MgFeV2O8 (P-1) / ML-r²SCAN+U / hole mass: 7 m_e
NdOI (P4/nmm) / ML-DFT-r2SCAN / hole mass: 1.0 m_e
strontium aluminate (Pnma) / ML-DFT-r2SCAN / hole mass: 2.6 m_e
Sr$_3$Sc$_2$O$_6$ (I4/mmm) / ML-DFT-r2SCAN / hole mass: 1.4 m_e